Estimates, from a fitted model

# ML-estimated highest Γ-point phonon frequency [meV]; ML-estimated formation enthalpy [eV per atom]; ML-estimated volume modulus [gigapascals]; ML-estimated Debye temperature [K]
CaMg2O5 = 102 -2.40 120 655
BaSr2Te2.76Se0.24 = 18.3 -2.00 35 194
La8Cu5Si3O23 = 104 -2.97 130 414
AgGeP = 49.7 -0.06 66 272
Al0.04In0.96BiS3 = 41.4 -0.54 43 212
Cs2Cd3I8 = 20.4 -1.04 11 98.1
CePr4P12 = 52.1 -1.10 74 340
Ag3HF2 = 117 -0.81 53 166
Ba3Ti3Zn2Cd4Se15 = 41.6 -1.24 34 197
TiCl0.97I0.03O = 80.4 -2.65 31 296
ScC12 = 205 -0.02 180 938
GeMo2 = 40.2 -0.16 240 464